These calculated values have been blurred a little, so none is exact

Calculations on a complex of F in place of one O atom and Y on the Al site in alpha-Al2O3 with approximate HSE06 yield a binding energy of the -1 complex of 1.17 eV. With approximate HSE06, we obtain for the N_O-N_O pair in HfO2 (Pca21) a binding energy of the complex formed via N_O(+1) + N_O(+2) → N_O–N_O(+3) of 2.76 eV. Calculations on the N monovacancy paired with substitutional In on the Ga site at nearest-neighbour distance in wurtzite GaN with approximate HSE06 yield an energy released by the reaction In_Ga(0) + v_N(0) → In_Ga–v_N(0) of 0.94 eV. With approximate HSE06, we obtain for the H interstitial paired with substitutional Ga on the Zn site at nearest-neighbour distance in InGaZnO4 (P2/m) (an ordered alloy) a fixed-charge binding energy for Ga_Zn(+1) + H_i(+1) → Ga_Zn–H_i(+2) of -0.74 eV. Calculations on one Ga atom in place of a host Si atom immediately neighbouring Mg occupying one Si site in alpha-quartz SiO2 (P3221) with approximate HSE06 (remark: the host may rearrange around Mg_Si(0)) yield a charge-neutral pair binding energy of 2.17 eV. With approximate HSE06, we obtain for the Sb_Si substitutional defect next to a single Pt atom replacing Si in diamond cubic Si (Fd-3m) an energy gain upon Pt_Si(-1) + Sb_Si(+1) → Pt_Si–Sb_Si(0) of 0.43 eV. With approximate HSE06, we obtain for a complex of chlorine at an oxygen site and tantalum substituting for zirconium in monoclinic ZrO2 (P21/c) (remark: the host may rearrange around Cl_O(+3)) a pair binding energy at total charge +4 of -0.63 eV. With approximate HSE06, we obtain for Al on Ti's site next to a vacancy of Sr in antiferrodistortive SrTiO3 (remark: sensitive to the host's soft mode; the perfect host can distort, which the reference lacks; the host may rearrange around Al_Ti–v_Sr(0); the host may rearrange around v_Sr(0)) a charge-neutral pair binding energy of 0.53 eV.